Estimates for ideal, clean interfaces

cubic Ge(111) on top of trigonal SrMg$_{2}$As$_{2}$(10$\bar{1}$1) by ML-estimated r2SCAN+rVV10 → interfacial work of separation 0.89 J/m2
rutile IrO$_{2}$(100) on top of orthorhombic Ru$_{2}$Si(001) by ML-estimated r2SCAN+rVV10 → interfacial work of separation 3.27 J/m2
P-3m1 Pd3P2S8(0001) on P-31m InSiTe3(0001) by ML-estimated r2SCAN+rVV10 → interfacial work of separation 0.14 J/m2
tetragonal AlInAs$_{2}$(100) [zincblende (110)] on top of orthorhombic Ag$_{2}$SO$_{4}$(011) by ML-estimated r2SCAN+rVV10 → interfacial work of separation 1.58 J/m2
Pm-3m NdCd(100) on Pnma BaCl2(001) by ML-estimated r2SCAN+rVV10 (remark: this method failed a lab check: work of separation) → interfacial work of separation 0.71 J/m2
Pm-3m MgAg(110) on P-421c Pd4S(110) by ML-estimated r2SCAN+rVV10 → interfacial work of separation 3.21 J/m2
orthorhombic NbB(001) on top of bcc Ta(100) by ML-estimated r2SCAN+rVV10 → interfacial work of separation 4.8 J/m2
CsCl-type PrHg(110) on top of cubic LaRh$_{2}$(110) by ML-estimated r2SCAN+rVV10 → interfacial work of separation 2.87 J/m2
orthorhombic YCuS$_{2}$(001) on top of cubic CeO$_{2}$(111) by ML-estimated r2SCAN+rVV10 → interfacial work of separation 0.58 J/m2
Pmn21 Cu2HgSiS4(010) on C2/c LuNbO4(22-1) by ML-estimated r2SCAN+rVV10 → interfacial work of separation 0.7 J/m2
hexagonal Co(10$\bar{1}$0) on top of C40 TaGe$_{2}$(10$\bar{1}$1) by ML-estimated r2SCAN+rVV10 → interfacial work of separation 3.46 J/m2
cubic La(100) on top of cubic BaSe(100) by ML-estimated r2SCAN+rVV10 (remark: this method failed a lab check: work of separation) → interfacial work of separation 0.75 J/m2
cubic YB$_{12}$(111) on top of trigonal CaO$_{2}$H$_{2}$(0001) by ML-estimated r2SCAN+rVV10 (remark: this method failed a lab check: work of separation) → interfacial work of separation 0.36 J/m2
I4/mmm La2O2Te(103) on I4/m Ga2Te5(121) by ML-estimated r2SCAN+rVV10 → interfacial work of separation 0.71 J/m2
antiperovskite Ti$_{3}$InN(100) on top of rhombohedral KErS$_{2}$(10$\bar{1}$4) by ML-estimated r2SCAN+rVV10 (remark: this method failed a lab check: work of separation) → interfacial work of separation 1.52 J/m2
trigonal Ti$_{6}$O(0001) on top of cubic ThN(100) by ML-estimated r2SCAN+rVV10 → interfacial work of separation 2.73 J/m2
fluorite-type NiSi$_{2}$(111) on top of hexagonal WC(10$\bar{1}$0) by ML-estimated r2SCAN+rVV10 → interfacial work of separation 2.84 J/m2
CrB-type TaB(001) on top of cubic TbHg(111) by ML-estimated r2SCAN+rVV10 → interfacial work of separation 3.17 J/m2
CsCl-type NdHg(100) on top of hexagonal Ti$_{2}$AlC(0001) by ML-estimated r2SCAN+rVV10 → interfacial work of separation 3.07 J/m2
hexagonal LaGa$_{2}$(10$\bar{1}$2) on top of cubic YB$_{6}$(110) by ML-estimated r2SCAN+rVV10 → interfacial work of separation 2.69 J/m2
P4/mbm Hf3Si2(100) on Pnma Co2Si(100) by ML-estimated r2SCAN+rVV10 → interfacial work of separation 6.02 J/m2
Cmcm Pd3S(001) on Pnma YAlO3(100) by ML-estimated r2SCAN+rVV10 (remark: this method failed a lab check: work of separation) → interfacial work of separation 1.1 J/m2
cubic RhSi(100) on top of monoclinic Ag$_{2}$SiS$_{3}$(001) by ML-estimated r2SCAN+rVV10 (remark: this method failed a lab check: work of separation) → interfacial work of separation 1.28 J/m2
antifluorite Ir$_{2}$P(111) on top of trigonal PtSe$_{2}$(0001) by ML-estimated r2SCAN+rVV10 → interfacial work of separation 1.79 J/m2
α-Pt$_{2}$Si(100) on top of tetragonal CuAl$_{2}$(101) by ML-estimated r2SCAN+rVV10 → interfacial work of separation 3.11 J/m2
Al$_{2}$O$_{3}$(100) (β-gallia type)–Rh(001) interface by ML-estimated r2SCAN+rVV10 (remark: this method failed a lab check: a work of adhesion's change between two substrates) → interfacial work of separation 0.93 J/m2
hcp Lu(10$\bar{1}$0) on top of orthorhombic BaSiO$_{3}$(001) by ML-estimated r2SCAN+rVV10 (remark: this method failed a lab check: work of separation) → interfacial work of separation 1.45 J/m2
cubic LuMg(110) on top of tetragonal Ba$_{2}$ZnN$_{2}$(110) by ML-estimated r2SCAN+rVV10 (remark: this method failed a lab check: work of separation) → interfacial work of separation 2.14 J/m2
orthorhombic Ag$_{3}$Sn(100) on top of trigonal ZrTe$_{2}$(0001) by ML-estimated r2SCAN+rVV10 → interfacial work of separation 0.6 J/m2
WC-type MoP(0001) on top of trigonal Sb$_{2}$Te(0001) by ML-estimated r2SCAN+rVV10 → interfacial work of separation 3.02 J/m2
Pm-3m PrHg(110) on F-43m AlSb(110) by ML-estimated r2SCAN+rVV10 (remark: this method failed a lab check: work of separation) → interfacial work of separation 1.44 J/m2
P4/mmm MnPt(110) on P4/mbm Hf3Ge2(110) by ML-estimated r2SCAN+rVV10 → interfacial work of separation 3.9 J/m2